Estimated by a model fitted to DFT

{"formula": "Si-I", "case": "As_Si–O_Si", "xc": "surrogate HSE06", "pair binding energy (n-type limit, EF = Ec, positive means attraction) [eV]": 1.76}
{"formula": "zinc-blende GaP", "sg": "F-43m", "case": "C on Ga's site next to interstitial O", "xc": "ML-estimated HSE06", "remark": "shallow levels aren't counted", "(+/−) thermodynamic transition level above the valence band edge [eV]": 1.58}
{"formula": "alpha-quartz SiO₂", "sg": "P3₂21, No. 154", "case": "sodium at the silicon position complexed with vanadium in an interstitial position", "xc": "estimated HSE06", "pair binding energy (Na_Si[2−] + vanadiumᵢ[2+] → (Na_Si–vanadiumᵢ)[0], positive means attraction) [eV]": 4.64}
{"formula": "monoclinic HfO₂", "sg": "P2₁/c, No. 14", "case": "Ag_Hf–Re_Hf", "xc": "surrogate HSE06", "pair binding energy (Ag_Hf[2−] + Re_Hf[3+] → (Ag_Hf–Re_Hf)[+], positive means attraction) [eV]": 1.67}
{"formula": "bixbyite In₂O₃", "case": "C_In–N_O", "xc": "estimated HSE06", "pair binding energy (C_In[+] + N_O[−] → (C_In–N_O)[0], positive means attraction) [eV]": 1.52}
{"formula": "wurtzite GaN", "sg": "P63mc", "case": "Be on Ga's site next to interstitial vanadium (V, which isn't a vacancy)", "xc": "ML-estimated HSE06", "pair binding energy (neutral defects, positive means attraction) [eV]": 4}
{"formula": "beta-Ga₂O₃", "case": "Sr_Ga–Gaᵢ", "xc": "estimated HSE06", "pair binding energy (Sr_Ga[−] + Gaᵢ[3+] → (Sr_Ga–Gaᵢ)[2+], positive means attraction) [eV]": 1.67}
{"formula": "monoclinic ZrO₂", "case": "Mg_Zr–S_O", "xc": "estimated HSE06", "pair binding energy (Fermi level at the host's own trapped hole's level, positive means attraction) [eV]": 2.74}